Output of a DFT surrogate for possibly hypothetical materials

ML-r2SCAN meta-GGA run on BaGeAs2 (101) surface (space group I-42d), from the bulk band edges finished: ionization potential = 2.87 eV
ML-HSE06 hybrid DFT run on BaGa2O4 (001) surface (space group Imma), from the bulk band edges finished: ionization potential = 6.44 eV
ML-HSE06 hybrid DFT run on YSc6Au3C3S6 (10-11) surface (space group R-3m), from the bulk band edges finished: ionization potential = 4.84 eV
ML-HSE06 hybrid DFT run on Ca4Mg8Ta6S9O18 (10-10) surface (space group P3), from the bulk band edges finished: ionization potential = 6.42 eV
ML-r2SCAN meta-GGA run on SrTeO3 (space group P21/c), (100) surface, from the bulk band edges finished: ionization potential = 5.63 eV
ML-HSE06 hybrid DFT run on SrPd2B2O8 (101) surface (space group Pnma), from the bulk band edges finished: ionization potential = 7.13 eV
ML-HSE06 hybrid DFT run on Li3AgHg2Pd2Se8 (space group I-42m), (001) surface, from the bulk band edges finished: ionization potential = 5.79 eV
ML-HSE06 hybrid DFT run on CaSc2O4 (10-10) surface (space group R-3c), from the bulk band edges finished: ionization potential = 6.06 eV
ML-HSE06 hybrid DFT run on CaAsS3 (100) surface (space group C2/m), from the bulk band edges finished: ionization potential = 6.62 eV
ML-r2SCAN+U run on VAsPb2O8 (0001) surface (space group R3), from the bulk band edges finished: ionization potential = 6.01 eV
ML-HSE06 hybrid DFT run on Mg2AsPO7 (401) surface (space group Cm), from the bulk band edges finished: ionization potential = 9.20 eV
ML-HSE06 hybrid DFT run on Sr6Te5Se (space group C2/m), (31-2) surface, from the bulk band edges finished: ionization potential = 4.87 eV